| Compound | Method | Remark | Conduction band discontinuity ΔE$_c$ (positive if higher in the second layer) [eV] |
|---|---|---|---|
| PbHfO$_3$/CaTiO$_3$ (substrate: PrScO$_3$(001)) | an ML model of a dielectric-dependent hybrid + SOC | this method failed a lab check | -0.41 |
| KNbO$_3$/LaInO$_3$ (substrate: NaTa$_{0.75}$Nb$_{0.25}$O$_3$(001)) | an ML model of a dielectric-dependent hybrid + SOC | this method failed a lab check | 2.33 |
| Sr$_{0.5}$Ba$_{0.5}$TiO$_3$/KNb$_{0.75}$Ta$_{0.25}$O$_3$ (substrate: NaTaO$_3$(001)) | an ML model of a dielectric-dependent hybrid + SOC | this method failed a lab check | -0.58 |
| KTaO3/Sr0.5Ca0.5ZrO3 on KTa0.5Nb0.5O3(001) | an ML model of a dielectric-dependent hybrid + SOC | this method failed a lab check | 1.99 |
| β-In$_{0.25}$Al$_{0.75}$GaO$_3$/β-Ga$_{0.5}$Al$_{1.5}$O$_3$ (substrate: β-Ga$_2$O$_3$(010)) | an ML model of a dielectric-dependent hybrid + SOC | this method failed a lab check | 0.95 |
| BiAlO$_3$/KSb$_{0.5}$Ta$_{0.5}$O$_3$ (substrate: SrTiO$_3$(001)) | an ML model of a dielectric-dependent hybrid + SOC | this method failed a lab check | 1.67 |
| β-AlGaO$_3$/β-AlGa$_{0.5}$In$_{0.5}$O$_3$ (substrate: β-Al$_{0.75}$Ga$_{1.25}$O$_3$(010)) | an ML model of a dielectric-dependent hybrid + SOC | this method failed a lab check | -1.20 |
| β-Al0.75In0.25GaO3/β-YLuO3 on β-Al0.25Ga1.75O3(010) | an ML model of a dielectric-dependent hybrid + SOC | this method failed a lab check | 1.63 |
| Ag$_{0.5}$K$_{0.5}$NbO$_3$/NaTaO$_3$ (substrate: Ba$_{0.5}$Sr$_{0.5}$TiO$_3$(001)) | an ML model of a dielectric-dependent hybrid + SOC | this method failed a lab check | 0.95 |
| Y$_{0.5}$La$_{0.5}$InO$_3$/Ca$_{0.5}$Ba$_{0.5}$HfO$_3$ (substrate: KTaO$_3$(001)) | an ML model of a dielectric-dependent hybrid + SOC | this method failed a lab check | 0.48 |
| β-In$_{0.25}$Al$_{0.75}$GaO$_3$/β-AlGaO$_3$ (substrate: β-Al$_{0.75}$Ga$_{1.25}$O$_3$($\bar{2}$01)) | an ML model of a dielectric-dependent hybrid + SOC | this method failed a lab check | 0.37 |
| Ba0.5Sr0.5TiO3/BiInO3 on YInO3(001) | an ML model of a dielectric-dependent hybrid + SOC | this method failed a lab check | 0.78 |